compound; symmetry; system; theory; remark; result
Na₃SbO₄; Cmce; -; ML-HSE; -; high-frequency dielectric constant 2.84
SrCa₆Pd₃O₁₂(3 0 1̄) surface; C2; -; ML-r²SCAN; -; surface energy 1.10 J/m²
Ba₂Ge₇O₁₆; P4̄b2; -; ML-r²SCANh; without LO-TO splitting; highest-frequency Γ mode without LO–TO splitting 920 cm⁻¹
Ge₂SnO₄; P2₁/c; -; ML-r²SCAN+rVV10; -; shear elastic modulus 26.0 GPa
CuAu(101)–B-ended aluminium diboride-structured magnesium diboride (0001) interface; -; -; ML-r²SCAN+rVV10; this method failed a lab check; work of separation W_sep 3.22 J/m²
amorphous Mg85W15 oxide; -; -; ML-r²SCAN with HSE06's shift; "a learned potential made the glass; this method failed a lab check"; predicted Tauc gap 4.36 eV
Bi₆VO₁₂; R3̄; -; ML-r²SCAN+rVV10; -; bulk modulus B 89 GPa
a-(SiO₂)₀.₅₀₈(BaO)₀.₃₈₇(La₂O₃)₀.₀₇₂(B₂O₃)₀.₀₃₃; -; -; ML-r²SCAN; a learned potential made the glass; total dielectric constant (electronic + ionic) 11.0
NiPt₂In₄(0001) surface; R3̄m; -; ML-r²SCAN; -; energy of carbon adsorption with the regularized-restored SCAN (r²SCAN) functional 4.18 eV
C₅H₁₅Cl₂SPW; P1̄; -; ML-r²SCAN+rVV10; -; conduction-band effective mass 6.8 m0
ordered Sr₃.₅Ca₀.₅RhO₆; P2₁; -; ML-DD-r²SCANH; -; predicted band gap 1.89 eV
ZnPdF₆(011̄2) on a barium metasilicate (001) substrate; -; -; ML-r²SCAN+rVV10 with HSE06 band edges; -; band offset VBM(ZnPdF₆) − VBM(BaSiO₃) -2.17 eV
Fe₂ZnGe; Fm3̄m; -; ML-r²SCAN+rVV10; -; predicted band gap 0.00 eV
Na₃SbO₃; I4̄3m; Te-on-Sb substitution; ML-DD-RSH-CAM; further charges may be stable; (+1/0) charge transition level above the VBM 3.87 eV
calcium cyanamide (112̄0) covered by rhenium(0001); -; -; ML-r²SCAN+rVV10 with HSE06 band edges; this method failed a lab check; n-SBH 2.01 eV
Hf₂MgFe₈SnAs₉; Cm; -; ML-r²SCAN+rVV10; -; predicted band gap 0.00 eV